Machine-learning estimates, not calculations

Crystal & Space group & System & Functional & Result \\
\hline
zinc-blende InP & F$\bar{4}$3m, No. 216 & vanadium diffusing interstitially, triply positive & ML-predicted r2SCAN meta-GGA & migration barrier 1.38 eV \\
MgO & - & Na(i) in the +1 charge state, rock-salt & estimated r2SCAN & migration energy 1.18 eV \\
α-Al2O3 & - & interstitially diffusing Bi [+5] & estimated r2SCAN & migration barrier 4.67 eV \\
ZrO2 & P42/nmc & Hf migration by the interstitial mechanism, tetragonal, charge +4 & ML-r2SCAN & rate-limiting migration barrier 2.51 eV \\